| Formula | Symmetry | Method | Plasma energy ħω_p [eV] |
|---|---|---|---|
| Ga6InMg12 | R-3, rhombohedral | ML-r²SCAN | 5.01 |
| Co5TaTi6 | Immm, orthorhombic | ML-r²SCAN | 3.22 |
| Sr2Ag6SnSbAu3 | R3m, rhombohedral | ML-r²SCAN | 3.90 |
| La2Si4Ni7Ir | C2/m, monoclinic | ML-r²SCAN | 2.75 |
| W9Zn2Nb15Ta8 | Imm2, orthorhombic | ML-r²SCAN | 4.79 |
| PtRuNiSmC | Amm2, orthorhombic | ML-r²SCAN | 3.30 |
| Pt2TaHfBa | I-4m2, tetragonal | ML-r²SCAN | 3.42 |
| Pt6Cu2Ga4Zr3 | P-3, trigonal | ML-r²SCAN | 3.12 |
| LaGdZnCoI | P21/m | ML-r²SCAN | 1.84 |
| CuNi14Mo | P4/mmm, tetragonal | ML-r²SCAN | 3.14 |
| CsCr3N | Cmcm, orthorhombic | ML-r²SCAN | 1.90 |
| PtNiCuTa | Pmmm, orthorhombic | ML-r²SCAN | 4.54 |
| Th2TePd2 | P3m1, trigonal | ML-r²SCAN | 2.31 |
| AuPd6Ni2Ga3Ti4 | P-6m2, hexagonal | ML-r²SCAN | 2.64 |
| AlMo4Ni | C2/m, monoclinic | ML-r²SCAN | 3.79 |
| Ti16Nb3GaCo20 | P4/mmm | ML-r²SCAN | 3.24 |